Estimates, from a fitted model

Table. ML-estimated bulk modulus K [GPa].
AlPMo: 171
Dy2BaGa2O7: 138
Sr5PbS6 (C2/m): 54
Al10B3Nd16 (P-62m): 57
Ti6AlAuN4: 208
LiCO6: 19.6
Y4MgNi6Ir: 111
VRhIr: 265